Estimates, from a fitted model

For each compound: ML-estimated band gap [eV]; ML-estimated static dielectric constant; ML-estimated Debye characteristic temperature [kelvin]
ordered ClCs₀.₅K₀.₅: 8.18 5.7 180
Zn₀.₇₂Co₀.₂₈Ga₂Se₄: 2.23 10.2 260
AgCd₂InSe₄ (I4̄2m, tetragonal): 1.13 9.9 180
Lu₀.₈₂Yb₀.₁₈VO₄: 3.73 10.7 410
Mg₀.₉Ba₀.₁SiN₂: 5.24 10.6 800
C₆CdCl₂Hg₃P₆Se₆: 2.35 10.6 160
S₄Sb₂Sr₃Te₂: 1.24 28.5 220
Sr₂As₀.₉₉P₀.₀₁IO₄: 4.08 9.1 280
BaO₁₁Sb₂V₂: 2.38 11.6 360
Mg₅.₅₅GaSi₀.₄₅O₈: 6.47 9.0 760
SrHgSnSe4: 2.06 13.7 170
Cl₆NaPrRb₂ (Fm3̄m, cubic): 6.39 7.6 190
AsKSe₆Zr₂: 1.39 20.9 190
Cr₀.₁In₁.₉Ag₂GeSe₆ (Cc, monoclinic): 1.48 11.7 180
Bi₂Cl₇Rh₂: 1.26 12.2 160
Cs2Nd4Ag4Se9: 1.81 14.8 190
Rb₂Re₂S₅: 1.36 9.9 160
CaHNdO₃ (P2₁/c, monoclinic): 5.26 16.4 400
Cs₂In₂O₅S₂Sr₃ (I4/mmm, tetragonal): 3.29 12.5 270
RbS₈W₂Y (C2/c, monoclinic): 1.93 11.0 180
GdIn₃S₅.₅₂Se₀.₄₈: 1.44 20.6 250
CdHgNa₂Te₆Yb₂: 1.06 15.8 140
Cu₃PS₁.₃Se₂.₇: 1.61 11.8 280
Ba₂O₆PSc: 5.08 17.9 540
Br₀.₅Cl₀.₅: 2.50 4.03 130
GaBiTe0.95Ti0.05O6: 3.47 26.4 400
CuKO₄Pr₂: 2.73 15.7 330
NdFeWO6: 2.11 25.5 400
GdSn₀.₀₅Mn₀.₉₅O₃: 1.30 19.1 430
O₅VZr₂: 1.55 14.8 540
Fe₃LaO₇Sr: 2.12 24.8 440
B₃CsP₂S₁₀: 3.46 6.7 230